Surrogate-model predictions

When N substituting O and migrating via a O vacancy with charge +1 in HfO2 in Pca21 (polar orthorhombic) is calculated with surrogate r2SCAN, the kinetic barrier to long-range diffusion is 1.27 eV.
When the +2 state of interstitially diffusing S in GaN (wurtzite) is calculated with surrogate r2SCAN, the activation energy for migration is 1.32 eV.
When the F_Se-V_Se pair [+1] in ZnSe (zinc-blende) is calculated with ML-predicted HSE06, the migration energy is 2.32 eV.
When interstitial Mo diffusion in Al2O3 in C2/m (θ-phase, charge +3) is calculated with ML-r2SCAN, the energy barrier for diffusion (excluding formation) is 1.48 eV.
We ran ML-predicted HSE06 on F in interstitial configuration with charge +1 in WSe2 (bulk 2H) and found that its kinetic barrier to long-range diffusion is 1.76 eV.
When migration of interstitial Sb in TiO2 in P42/mnm (rutile, charge +1) is calculated with surrogate r2SCAN, the hopping barrier for long-range diffusion is 1.08 eV.
We ran surrogate HSE06 on interstitial P [+5] in Cu2O (cuprite) and found that its migration barrier is 1.71 eV.
When migration of interstitial gold in BeO in P63mc (wurtzite, charge -1) is calculated with ML-estimated r2SCAN, the hopping barrier for long-range diffusion is 1.13 eV.
We ran estimated r2SCAN on the +1 state of diffusing B interstitials in Ga2O3 (β-phase) and found that its migration energy is 1.26 eV.
When In in interstitial configuration, q = +1 in rutile GeO2 is calculated with ML-predicted HSE06, the kinetic barrier to long-range diffusion is 0.59 eV.
When As hopping via vacancies in ZrO2 in P21/c (monoclinic, on O's site, paired with a vacancy of O, charge +1) is calculated with surrogate r2SCAN, the rate-limiting migration barrier is 2.54 eV.
When Sn atom at an interstitial site with charge +1 in SiGe in F-43m (ordered zinc-blende) is calculated with ML-estimated r2SCAN, the long-range migration barrier is 1.37 eV.